A fitted model's guesses for real and hypothetical materials:

Calculations on a diplatinum silicide contact to 6H-SiC(0001) with ML-r2SCAN with HSE06 band edges (remark: this method failed a lab check) yield an n-type SBH of 1.54 eV.

Calculations on PbTiO3/SrZr0.75Ti0.25O3 on Sr0.5Pb0.5HfO3(001) with an ML model of a dielectric-dependent hybrid + spin-orbit coupling (remark: this method failed a lab check) yield a ΔE$_c$ (SrZr$_{0.75}$Ti$_{0.25}$O$_3$ relative to PbTiO$_3$) of 1.04 eV.

Calculations on Gd on AlGaN2(000-1) with ML-DFT (r2SCAN) yield an areal energy density of the interface of -2.03 J/m^2.

Calculations on N$_\text{F}$ in monoclinic cesium gold fluoride (CsAu$_2$F$_7$) [C2/c, monoclinic] (in the growth that favours it most) with ML-r2SCAN with HSE06 band edges (remark: further charges may be stable) yield a formation energy with the Fermi level at midgap of 4.11 eV.

Calculations on HfVO3N [C2/m] with ML-hybrid DFT (HSE06) yield an estimated bandgap of 3.15 eV.

With ML-r2SCAN+U, we obtain for ZrTaMnCo2O8 [P42nm] an enthalpy of formation of -2.51 eV atom⁻¹.

Calculations on melt-quenched amorphous Si$_{0.38}$Te$_{0.37}$Ge$_{0.25}$ with ML-DFT (r2SCAN) (remark: a learned potential made the glass) yield a DC dielectric constant of 17.4.

Calculations on tetragonal Ca$_3$La$_6$AlGa$_2$O$_3$ [P4/mmm, tetragonal] with ML-DFT (r2SCAN) yield a shear elastic modulus of 39.2 GPa.

With ML-r2SCAN+rVV10, we obtain for Fm-3m Na2S(110) on Pm-3n V3Sb(110) (remark: this method failed a lab check) a work of separation of 1.95 J/m^2.

Calculations on Ti$_\text{Ta}$ in orthorhombic cesium tantalum neodymium oxide (CsTaNd$_2$O$_6$) [Pmn2$_1$, orthorhombic] (in the growth that favours it most) with ML-r2SCAN with HSE06 band edges (remark: further charges may be stable) yield a formation energy with the Fermi level at midgap of -0.03 eV.

With ML-hybrid DFT (HSE06), we obtain for Cl on O's site in PbCO3 [Pnma] (remark: further charges may be stable) a (+/0) CTL above the VBM of 3.10 eV.

Calculations on a (01$\bar{1}$2)-oriented surface of rhombohedral zinc palladium fluoride (ZnPdF$_6$) [R$\bar{3}$, rhombohedral] (from the bulk band edges) with ML-DFT (r2SCAN) yield a VBM depth below vacuum of 9.88 eV.